Predictions of a model fitted to DFT for real and hypothetical materials (not calculations).

We ran ML-DFT (r2SCAN) on Na₁₀SrSi₂O₁₀ in C2/m, No. 12 and found that its m*_h,∥c is 10.3 m₀.

We ran ML-r²SCAN+rVV10 on USbSe in P4/nmm, No. 129 and found that its imaginary part of the interband dielectric function at 0.5 eV is 23.5.

We ran ML-r²SCAN+rVV10 on RhSe₂ in P6₃mc, No. 186 and found that its volume is 19.9 Å^3/atom.

We ran ML-DFT (r2SCAN) on Ac₂AlF₉ in P321, No. 150 and found that its P-wave velocity V_P is 4.47 km s⁻¹.

When Ca₃MgZn₃Ge₂ in P6̄2m, No. 189 is calculated with ML-DFT (r2SCAN), the plasma frequency along the direction where it is highest is 4.14 eV.

When CaTc₆Os₂Ru in P4/mmm, No. 123 is calculated with ML-DFT-PBEsol, the Young modulus is 284 GPa.

We ran ML-DFT (r2SCAN) on a neutral O vacancy in ZnRhGaO4 in Cmcm (O-rich) and found that its defect formation energy (no ionic relaxation) is 4.33 eV.

We ran ML-DFT (r2SCAN) on SrAl₂As₂O₇(101̄4) in R32, No. 155 and found that its estimated E_g(surface) is 3.52 eV.

When Sc₄BiAsTe₂ in P2/m, No. 10 is calculated with ML-DFT (r2SCAN), the total density of states (TDOS) at E_F is 0.536 per eV per atom.

We ran ML-DFT (r2SCAN) on Ta₂GeP in P6₃/mmc, No. 194 and found that its P-wave velocity V_P is 5.19 km s⁻¹.

We ran ML-DFT (r2SCAN) on HfRhP in Pnma, No. 62 and found that its imaginary part of the interband dielectric function at 2 eV is 25.0.

We ran ML-DFT (r2SCAN) on Bi2ZnS4 in P21/m and found that its energy separation between the two lowest conduction bands is 0.32 eV.